ML estimates for known or invented materials (not first-principles results)

At the ML-r²SCAN+rVV10 level, the Ce–Ho antisite pair in K3CeHo2Te6 (C2/m) (charge: 0) shows an energy to exchange two nearby atoms of 0.00 eV.
At the ML-r²SCAN level, the Al–Er antisite pair in Na4Er3AlO10 (P3m1) (charge: 0) shows an energy to exchange two nearby atoms of 1.48 eV.
According to ML-r²SCAN, Al and Ga on each other's sites in Ga2Al (P42/mnm) (charge: 0) has an energy to exchange two nearby atoms of 0.10 eV.
According to ML-r²SCAN+rVV10, the Pb–Se antisite pair in PbSe (P63/mmc) (charge: 0) has an energy to exchange two nearby atoms of 3.93 eV.
According to ML-r²SCAN+U, the Mn–Y antisite pair in pyrochlore Mn2Y2O7 (charge: 0) has an energy to exchange two nearby atoms of 4.24 eV.
According to ML-r²SCAN, the P–Ru antisite pair in Zr3P7Ru2C (P-4) (charge: 0) has an energy to exchange two nearby atoms of 2.62 eV.
At the ML-r²SCAN level, the Ru–Nb antisite pair in NbRu2 (Pnma) (charge: 0) shows an energy to exchange two nearby atoms of 0.96 eV.
At the ML-r²SCAN level, the B–Pt antisite pair in Ti2PtB3 (R-3m) (charge: 0) shows an energy to exchange two nearby atoms of 2.64 eV.
At the ML-r²SCAN level, the V–Ta antisite pair in TaV3 (Pm-3m) (charge: 0) shows an energy to exchange two nearby atoms of 0.12 eV.
According to ML-r²SCAN, the Zr–Fe antisite pair in ZrFe5Ge (Pmma) (charge: 0) has an energy to exchange two nearby atoms of 1.29 eV.
At the ML-r²SCAN level, the Ni–W antisite pair in Ni3WO6 (R-3) (charge: 0) shows an energy to exchange two nearby atoms of 3.02 eV.
At the ML-r²SCAN level, Nb and V on each other's sites in NbAl2VGeO8 (P21/c) (charge: 0) shows an energy to exchange two nearby atoms of 0.56 eV.